This document contains no calculations or measurements, only machine-learned estimates of what each named method would give. Some random noise has been added.

Within the estimated HSE06 approximation, the binding energy (drop in energy from two distant neutral defects to one neutral pair) for interstitial Nb in the first coordination shell of substitutional Ca on the Y site in Y2O3 (Ia-3) takes the value 4.94 eV.
The binding energy (drop in energy from two distant neutral defects to one neutral pair) that estimated HSE06 assigns to Br occupying one N site paired with one Nb atom in an interstitial position at nearest-neighbour distance in β-Si3N4 is about -0.41 eV.
We consider interstitial Fe paired with the P_O substitutional defect at nearest-neighbour distance in bixbyite Sc2O3, for which the estimated HSE06 pair binding energy (neutral charge states, negative if unbound) is 3.03 eV.
The estimated HSE06 number for the neutral binding energy (referenced to the two isolated neutral defects, positive if pairing is favoured) of the W_i defect paired with one H atom in place of a host O atom at nearest-neighbour distance in hexagonal La2O3 is 2.49 eV.
Entry for the Pd adatom with C occupying one S site as its nearest neighbour in monolayer WS2: estimated HSE06 binding energy (cost of moving the two defects far apart, all species neutral) = 2.76 eV.
The estimated HSE06 prediction for the pair binding energy (neutral charge states, negative if unbound) of F on the P sublattice adjacent to one Bi atom in place of a host P atom in zinc-blende GaP is 0.1 eV.
Result for Hf substituting for Y paired with Co occupying one Y site at nearest-neighbour distance in Y2O3, estimated HSE06 level, defect-pair binding energy (all species neutral, positive for attraction): about 0.57 eV.
For Si substituting for O immediately neighbouring interstitial Cu in Ga2O3 (C2/m), we find the estimated HSE06 binding energy (cost of moving the two defects far apart, all species neutral) to be 1.00 eV.
Estimated HSE06 neutral complex binding energy for bulk 2H-MoS2 containing Cu substituting for Mo and interstitial W as nearest neighbours: about 6.1 eV.
The entry for a pair of adjacent defects in BN (F-43m) comprising the Sr-on-B substitution and one Co atom in an interstitial position (remark: all defects neutral) records the estimated HSE06 defect-defect binding energy as 5.2 eV.
The estimated HSE06 functional places the neutral-state binding energy for a single B interstitial paired with the V_La defect at nearest-neighbour distance in hexagonal La2O3 at 7.44 eV.
Estimated HSE06 puts the neutral-pair binding energy (positive when the pair is more stable than its separate neutral parts) for the 1NN complex of P on the Sn sublattice with La substituting for Sn in litharge-type SnO at 0.6 eV.
At the estimated HSE06 level, the pair binding energy (neutral charge states, negative if unbound) for a pair of adjacent defects in bixbyite Y2O3 comprising the S_i defect and the Nb_i defect is about 5.2 eV.
The estimated HSE06 number for the pair binding energy (energy of the isolated neutral defects minus that of the neutral pair) of a pair of adjacent defects in monolayer MoSe2 comprising an added Ta atom on top of the layer and the Ta adatom is 2.88 eV.
If you need the neutral-state binding energy for the nearest-neighbour configuration of an interstitial Nb atom and an extra Cu atom between lattice sites in zinc-blende ZnTe, estimated HSE06 gives 0.7 eV.
